a film of P4/mmm NbIr(101) on R-3m Bi2Te2Se(0001) was studied in ML-r2SCAN+rVV10 (remark: this method failed a lab check), where its work of separation equals 1.6 J/m².

Within ML-r2SCAN+rVV10 with HSE06 band edges, interstitial H in BaPdS2 [Cmcm] (in the growth that favours it most) (remark: further charges may be stable) is found to have a formation energy with Fermi level in mid gap of 1.0 eV.

the zirconium rhodium phosphide ZrRh7P2 [No. 139] was studied in ML-r²SCAN, where its shear modulus equals 93 GPa.

Within ML-r2SCAN+rVV10, amorphous B2O3-CaO-GeO2 (30.8 mol% CaO and 29.4 mol% GeO2, balance B2O3) (remark: a learned potential made the glass) is found to have a density of 2.9 g/cm³.

The (101) surface of lithium chromium thallium sulfide LiCrTlS4 [No. 62] was studied in ML-r²SCAN, where its surface energy equals 0.2 J/m².

Within ML-r²SCAN, Co0.9W0.1 glass (remark: a learned potential made the glass) is found to have a formation energy of 0.2 eV/atom.

Within ML-r²SCAN, ordered NiSe0.5S1.5 [No. 6] is found to have a shear modulus of 46 GPa.

amorphous Al2O3-SiO2-La2O3 (30.9 mol% Al2O3 and 12.9 mol% La2O3, balance SiO2) was studied in ML-r²SCAN (remark: a learned potential made the glass), where its formation energy equals -3.2 eV/atom.

Li2(ORb)Cl [Pnma] was studied in ML-r²SCAN, where its hole mass equals 6 m_e.

Within ML-HSE, Ba5Bi6O18 [C2/c] is found to have a predicted band gap of 0.0 eV.

Within ML-r2SCAN+rVV10, Al(111) bonded to ZnO(11−20) (wurtzite type) (remark: this method failed a lab check) is found to have a work of separation of 1.5 J/m².

Within ML-r2SCAN and r2SCAN+rVV10, Zn5O4F2 [P1] is found to have a static dielectric constant of 9.